Machine-learning estimates, not calculations

{"compound": "orthorhombic Ag3Sn (100)/orthorhombic TiGe2 (111) interface", "method": "ML-predicted r²SCAN+rVV10", "work of separation [J/m²]": 1.34}
{"compound": "Au(001) on LiGaO2(010) (β-NaFeO2 structure)", "method": "ML-predicted r²SCAN+rVV10", "remark": "this method failed a lab check: a work of adhesion's change between two substrates", "work of separation [J/m²]": 0.96}
{"compound": "orthorhombic Ir2Si (001)/cubic VN (100) interface", "method": "ML-predicted r²SCAN+rVV10", "work of separation [J/m²]": 2.12}
{"compound": "I-42m Ag2BaGeS4(100) on Cmcm La3TaO7(110)", "method": "ML-predicted r²SCAN+rVV10", "work of separation [J/m²]": 0.97}
{"compound": "cubic VIr3 (111)/trigonal Ti3O (10-10) interface", "method": "ML-predicted r²SCAN+rVV10", "work of separation [J/m²]": 4.66}
{"compound": "cubic TbHg (100)/tetragonal NbIr (100) interface", "method": "ML-predicted r²SCAN+rVV10", "work of separation [J/m²]": 3.77}
{"compound": "trigonal B2O3 (01-11)/trigonal Te (10-10) interface", "method": "ML-predicted r²SCAN+rVV10", "work of separation [J/m²]": 0.23}
{"compound": "Pm-3m HoTl(111) on P-3m1 CaCd2Sb2(0001)", "method": "ML-predicted r²SCAN+rVV10", "remark": "this method failed a lab check: work of separation", "work of separation [J/m²]": 1.58}